formula & method & grain boundary segregation free energy [eV] \\
\hline
K impurity in Au at T = 900 K & ML-DFT-r2SCAN & -0.90 \\
Cl impurity in Co at T = 600 K & ML-DFT-r2SCAN & -1.24 \\
P impurity in Ti at T = 400 K & ML-DFT-r2SCAN & -0.69 \\
Mg in Ni at 400 K & ML-DFT-r2SCAN & -0.61 \\
Cl in Ta at 450 K & ML-DFT-r2SCAN & -1.93 \\
Rh impurity in Ni at T = 450 K & ML-DFT-r2SCAN & -0.26 \\
Li impurity in Ta at T = 750 K & ML-DFT-r2SCAN & -0.89 \\
Pb impurity in Ag at T = 850 K & ML-DFT-r2SCAN & -0.28 \\
Nb impurity in Mo at T = 800 K & ML-DFT-r2SCAN & -0.11 \\
Re impurity in Al at T = 600 K & ML-DFT-r2SCAN & -0.29 \\
Ca impurity in Cu at T = 700 K & ML-DFT-r2SCAN & -1.35 \\
Tc impurity in Co at T = 900 K & ML-DFT-r2SCAN & -0.24 \\
Pb impurity in Rh at T = 550 K & ML-DFT-r2SCAN & -0.89 \\
Hg in Pt at 400 K & ML-DFT-r2SCAN & -0.38 \\
Sb in Au at 400 K & ML-DFT-r2SCAN & -0.39 \\
C impurity in Ir at T = 600 K & ML-DFT-r2SCAN & -1.21 \\
Tl impurity in Al at T = 850 K & ML-DFT-r2SCAN & -0.74 \\
Cd impurity in Co at T = 600 K & ML-DFT-r2SCAN & -0.67 \\
C solute in hcp Co at 700 K & ML-DFT-r2SCAN & -0.55 \\
Cd impurity in Cu at T = 500 K & ML-DFT-r2SCAN & -0.51 \\
Ti in Mo at 450 K & ML-DFT-r2SCAN & -0.13 \\
Ba impurity in Cu at T = 450 K & ML-DFT-r2SCAN & -2.33 \\
Ta impurity in Al at T = 550 K & ML-DFT-r2SCAN & -0.32 \\
Fe impurity in Ag at T = 600 K & ML-DFT-r2SCAN & -0.10 \\